Surrogate-model predictions

1. ZnSe, interstitial As atoms carrying total charge +3, zinc-blende: ML-predicted r2SCAN activation energy for migration 0.98 eV
2. Nb (Im-3m), Ge hopping via vacancies, bcc, on Nb's site, paired with a vacancy of Nb: estimated r2SCAN migration energy 1.03 eV
3. ZnO (P63mc), -1 state of N(i), wurtzite: ML-estimated r2SCAN hopping barrier for long-range diffusion 1.54 eV
4. In2O3 (Ia-3), Ge migration by the interstitial mechanism, bixbyite, charge +4: ML-HSE06 migration enthalpy 1.5 eV
5. HfO2 (Pca21), mobile interstitial Mg carrying total charge 0, polar orthorhombic: ML-HSE06 migration barrier 1.84 eV
6. rutile TiO2, interstitial Ag atoms in charge state +3: ML-predicted HSE06 hopping barrier for long-range diffusion 0.76 eV
7. litharge-type SnO, interstitial Cr with charge 0: surrogate r2SCAN kinetic barrier to long-range diffusion 0.78 eV
8. ZrO2 (P42/nmc), Cd in interstitial configuration carrying total charge 0, tetragonal: ML-estimated r2SCAN migration barrier 1.24 eV
9. TaC (Fm-3m), vacancy-mediated copper diffusion, rock-salt, on C's site, paired with a vacancy of C: estimated r2SCAN rate-limiting migration barrier 3.89 eV
10. SiC, Zr in interstitial configuration in charge state +1, 3C: ML-estimated HSE06 migration barrier 2.04 eV
11. GeO2 (P42/mnm), interstitial Pd atom, q = +2, rutile: estimated r2SCAN migration barrier 1.03 eV
12. MgO (Fm-3m), -1 state of La_Mg bound to a nearest-neighbour Mg vacancy, rock-salt: surrogate r2SCAN migration energy 2.92 eV
13. ZrN (Fm-3m), B interstitial, rock-salt: surrogate r2SCAN migration enthalpy 1.72 eV
14. orthorhombic YF3, mobile interstitial Ni, q = +1: surrogate HSE06 migration barrier 1.21 eV
15. Si, vacancy-mediated Ru_Si (V_Si partner) with charge 0, diamond-cubic: ML-predicted HSE06 migration barrier 1.86 eV
16. AlAs, Br_As with a neighbouring V_As carrying total charge +3, zinc-blende: ML-HSE06 energy barrier for diffusion (excluding formation) 2.46 eV